Q: What does ML-r2SCAN give for Fe20Pt3Rh in Cmmm?
A: The formation energy per atom is -0.1 eV atom⁻¹.

Q: What does ML-r2SCAN+rVV10 give for an orthorhombic ordered Mg0.2Zn0.8S(010) slab in No. 44?
A: The γ_surf is 0.7 J/m2.